Machine-learning estimates, not calculations

| crystal | symmetry | case | functional | remark | result |
|---|---|---|---|---|---|
| C | Fd-3m | Te atom occupying a C site next to an O_i interstitial | ML-HSE06 | shallow levels aren't counted | ε(0/-1) referenced to the valence band edge 4.47 eV |
| alpha-Al2O3 | R-3c | F on O's site next to interstitial Cl | estimated HSE06 | shallow levels aren't counted | position of the 0/-2 level above the VBM 7.59 eV |
| 2H-MoS2 | - | nearest-neighbor pair of Ta on the Mo site and Hf substituting for Mo | ML-estimated HSE06 | shallow levels aren't counted | ε(-2/-3) above the valence band maximum 1.07 eV |
| cubic BN | - | As_N substitutional defect immediately neighbouring substitutional Y on the B site | estimated HSE06 | shallow levels aren't counted | transition level above valence band (+2/+1) 1.05 eV |
| bixbyite Y2O3 | - | nearest-neighbor pair of substitutional Nb on the Y sublattice and a Mn atom occupying an Y site | estimated HSE06 | shallow levels aren't counted | thermodynamic 0/-1 level above the valence band 4.46 eV |
| wurtzite GaN | - | Nb-on-Ga substitution directly beside the B_Ga substitutional defect | estimated HSE06 | shallow levels aren't counted | +2/+1 charge-state transition energy above the VBM 2.11 eV |
| beta-Ga2O3 | C2/m | Ca on Ga's site next to Y on Ga's site | estimated HSE06 | shallow levels aren't counted | ε(+1/0) − E_V 0.55 eV |
| anatase TiO2 | I41/amd | substitutional C on the O site as a nearest neighbour of Y at a site normally held by Ti | ML-predicted HSE06 | shallow levels aren't counted | position of the +1/0 level above the VBM 3.21 eV |